Properties predicted by machine learning for possibly hypothetical materials (not first-principles results):

| compound | symmetry | method | estimated band gap in the presence of spin-orbit coupling [eV] |
|---|---|---|---|
| TiHSeCl | R3m | ML-HSE06 hybrid DFT | 1.93 |
| MgWCd2 | P4/mmm | ML-r2SCAN meta-GGA | 0.00 |
| BMo2Pd9 | P4/mmm | ML-r2SCAN meta-GGA | 0.00 |
| Y12Al10Ag5Au6 | Pbam | ML-r2SCAN meta-GGA | 0.00 |
| Li3UO4 | I4/mmm | ML-r2SCAN+U | 2.03 |
| Ca3LaSn2 | Pmc21 | ML-r2SCAN meta-GGA | 0.00 |
| Sr6LaLu(BO3)6 | Cmc21 | ML-HSE06 hybrid DFT | 6.34 |
| YMn2Nb3O10 | P-3c1 | ML-r2SCAN+U | 0.75 |